Compound & Space group & Case & Method & Remark & Result \\
\hline
Ag2CdTiSeS3 & Cm & neutral Cd vacancy, Cd-rich & ML-r2SCAN & - & defect formation enthalpy ΔHf 2.76 eV \\
Ti8Sc4MnP3 & No. 164 & - & ML-r2SCAN & - & heat of formation -0.59 eV/atom \\
cubic TmAu(110)/wurtzite-stannite Cu2MgSiSe4(010) interface & - & - & ML-r2SCAN+rVV10 with HSE06 band edges & this method failed a lab check; 4f levels left out & n-type SBH 0.78 eV \\
LiCe2In3 & Cm & - & ML-r2SCAN+rVV10 & - & heat of formation -0.54 eV/atom \\